These calculated values have been blurred a little, so none is exact

compound, space group, system, functional, remark, result
GaN, -, vacancy–Be defect pair (V(Ga)–Be(Ga)), approximate hybrid DFT (HSE06), Be_Ga–v_Ga can rearrange into a lower defect, "association energy (Be(Ga)′ + V(Ga)^× ⇌ (Be(Ga)-V(Ga))′, energy cost of separating the pair) 0.39 eV"
alpha-quartz SiO2, P3221, Ga on Si's site next to Ge on Si's site, approximate hybrid DFT (HSE06), -, "association energy (Ga(Si)^• + Ge(Si)^× ⇌ (Ga(Si)-Ge(Si))^•, energy cost of separating the pair) 0.32 eV"
SiC, F-43m, "migration of the B interstitial, 3C, q = +3", approximate DFT (r2SCAN), -, Em (3D) 3.47 eV
diamond cubic Si, Fd-3m, Se on Si's site next to interstitial Ni, approximate hybrid DFT (HSE06), -, "association energy (neutral defects, energy cost of separating the pair) 0.11 eV"
m-HfO2, -, Y–Lu defect pair (Y(Hf)–Lu(Hf)), approximate hybrid DFT (HSE06), -, "association energy (Lu(Hf)^× + Y(Hf)^× ⇌ (Lu(Hf)-Y(Hf))^×, energy cost of separating the pair) 0.91 eV"
alpha-Al2O3, R-3c, substitutional C impurity at the Al site, approximate hybrid DFT (HSE06), -, (2+/+) level relative to the valence band maximum 0.4 eV